formula  method  remark  electron barrier from the first layer into the second [eV]
Si0.0625Ge0.90625Sn0.03125/Zn0.84375Au0.15625 on Ge(001)  ML-HSE06 with spin–orbit coupling  this method failed a lab check  -0.07
In₀.₁₈₇₅Ga₀.₈₁₂₅As₀.₆₈₇₅Sb₀.₃₁₂₅/Cd₀.₂₅Mg₀.₇₅S₀.₄₃₇₅Se₀.₅₆₂₅ heterojunction, pseudomorphic on InP(001)  ML-HSE06 with spin–orbit coupling  this method failed a lab check  0.48
Ge/CdMgS (Cd content 18.75%) heterojunction, pseudomorphic on GaAs(001)  ML-HSE06 with spin–orbit coupling  this method failed a lab check  0.25
InAs0.625P0.375/ZnTe on In0.5625Al0.4375As(110)  ML-HSE06 with spin–orbit coupling  this method failed a lab check  1.30
InAs/Hg₀.₅Zn₀.₅S₀.₉₃₇₅Se₀.₀₆₂₅ heterojunction, pseudomorphic on Hg₀.₂₅Cd₀.₇₅S(001)  ML-HSE06 with spin–orbit coupling  this method failed a lab check  0.02
Ge/InAlP (In content 93.75%) heterojunction, pseudomorphic on InP(001)  ML-HSE06 with spin–orbit coupling  this method failed a lab check  0.27
In0.4375Ga0.5625As0.625P0.375/In0.1875Ga0.8125P on Al0.25Ga0.75P(001)  ML-HSE06 with spin–orbit coupling  this method failed a lab check  0.31
AlAsP (P content 6.25%)/InGaP (In content 50%) heterojunction, pseudomorphic on GaAs(001)  ML-HSE06 with spin–orbit coupling  this method failed a lab check  0.06